Machine-learning estimates, not calculations

| Compound | Method | Remark | Work of separation [J/m²] |
|---|---|---|---|
| tetragonal Nb4O5 (100)/monoclinic NdCuS2 (001) interface | ML-r2SCAN+rVV10 | this method failed a lab check: work of separation | 1.87 |
| defect chalcopyrite ZnAl2Te4 (100)/orthorhombic SiSe2 (110) interface | ML-r2SCAN+rVV10 | - | 0.18 |
| trigonal SrZn2P2 (10-11)/monoclinic GaTe (20-1) interface | ML-r2SCAN+rVV10 | - | 0.3 |
| MAX-phase Zr2InN (0001)/hexagonal HfB2 (0001) interface | ML-r2SCAN+rVV10 | - | 7.81 |